Properties predicted by machine learning for real and hypothetical materials.

We ran ML-DFT-r2SCAN on Si$_{58}$La$_{18}$Sr$_6$W$_{18}$ glass (remark: a learned potential made the glass) and found that its density is 6.46 g/cm^3.